As1 O6 P1 Sm2 (P21/m, #11) / ML-r2SCAN / shear modulus G: 50 GPa
Co9 Nb2 Sc1 (R-3m, #166) / ML-r2SCAN / shear modulus G: 61 GPa
Au7 Be9 V1 (P4/mmm, #123) / ML-r2SCAN / shear modulus G: 54 GPa
Cs2 Rb2 Se1 (R-3m, #166) / ML-r2SCAN / shear modulus G: 3.6 GPa
Br6 Cd2 Mn1 (P-31m, #162) / ML-r2SCAN+U+rVV10 / shear modulus G: 11 GPa
K2Si11BiTeAs4 (P-1) / ML-r2SCAN / shear modulus G: 20 GPa
CsNa2AuSe2 (Pnnm) / ML-r2SCAN+rVV10 / shear modulus G: 9 GPa
Fe1 H11 N8 O5 (P21/m, #11) / ML-r2SCAN+rVV10 / shear modulus G: 12 GPa